Learned estimates of DFT results for real and hypothetical materials:

We ran ML-DD-r2SCANH with spin-orbit coupling on tetragonal Ga₂TeSe₄ (I4/m, no. 87) and found that its estimated band-gap energy is 2.21 eV.

When LaFO2 (Pnma) is calculated with ML-r2SCAN meta-GGA, the enthalpy of formation is -3.09 eV per atom.